Machine-learning estimates for materials that may not exist.

monoclinic ordered Ba0.5Sr0.5O2 [C2/m] was studied in ML-DFT-r2SCAN, where its CBM effective mass equals 0.74 m_e.

Within ML-DFT-r2SCAN, largely disordered Zr3Ir on amorphous Al2O3 (remark: a learned potential made the glass; this method failed a lab check) is found to have an EWF of 3.62 eV.